Estimates, from a fitted model

# ML-estimated polycrystalline bulk modulus [gigapascals]
Ge2SSe0.9Te0.1: 35
GaFe2C: 180
CrTeAs: 49
Ba(MnSb3)4: 54
Mn3C2: 200
BSe (Fm-3m): 41
YbZn2Bi2: 46
KCr(GeO3)2: 90